ML estimates for known or invented materials (not simulated directly).

When I41/amd BaCu2O2(001) on Pnma Sb2S3(101), fit 2 is calculated with ML-r²SCAN+rVV10 (remark: this method failed a lab check), the work of separation is 0.8 J/m².
We ran ML-r²SCAN+rVV10 on GaSb(110) on a CaGe2O5(10-1) substrate (remark: this method failed a lab check) and found that its work of separation is 0.9 J/m².
When Cmcm BaZnOS(010) on Pnma GeS(001) is calculated with ML-r²SCAN+rVV10 (remark: this method failed a lab check), the work of separation is 0.4 J/m².
When CaZrO3(001) on a MoSe2(0001) substrate, lattice match 2 is calculated with ML-r²SCAN+rVV10 (remark: this method failed a lab check), the work of separation is 0.4 J/m².
When LaGa2(10-11) on a Ni2Si(001) substrate is calculated with ML-r²SCAN+rVV10 (remark: this method failed a lab check), the work of separation is 2.8 J/m².
We ran ML-r²SCAN+rVV10 on Li(100) on a cubic CdS(110) substrate, lattice match 2 (remark: this method failed a lab check) and found that its work of separation is 1.6 J/m².
We ran ML-r²SCAN+rVV10 on VP(10-10) on a TiC(100) substrate (remark: this method failed a lab check) and found that its work of separation is 1.8 J/m².
When Dy2O3(110) on a tetragonal PbTiO3(100) substrate is calculated with ML-r²SCAN+rVV10 (remark: this method failed a lab check), the work of separation is 2.3 J/m².
When Fd-3m C(111) on Pmmn RuB2(001) is calculated with ML-r²SCAN+rVV10 (remark: this method failed a lab check), the work of separation is 4.9 J/m².
We ran ML-r²SCAN+rVV10 on Fm-3m Th(100) on Pnma MgB4(100) (remark: this method failed a lab check) and found that its work of separation is 2.3 J/m².
We ran ML-r²SCAN+rVV10 on Fm-3m MgO(100) on P63/mmc PdTe(10-10) (remark: this method failed a lab check) and found that its work of separation is 0.4 J/m².
We ran ML-r²SCAN+rVV10 on Pb(100) on a ScGe2(001) substrate (remark: this method failed a lab check) and found that its work of separation is 1.1 J/m².
When LaH2(110) on a NaI(110) substrate is calculated with ML-r²SCAN+rVV10 (remark: this method failed a lab check), the work of separation is 0.6 J/m².
When MgSe2(110) on a BaSnO3(110) substrate is calculated with ML-r²SCAN+rVV10 (remark: this method failed a lab check), the work of separation is 1.4 J/m².
We ran ML-r²SCAN+rVV10 on P4/nmm Bi2OS2(001) on R-3m Y2C(0001) (remark: this method failed a lab check) and found that its work of separation is 2.6 J/m².
When Ca3V2O8(100) on a BeO2H2(001) substrate, lattice match 3 is calculated with ML-r²SCAN+rVV10 (remark: this method failed a lab check), the work of separation is 1.2 J/m².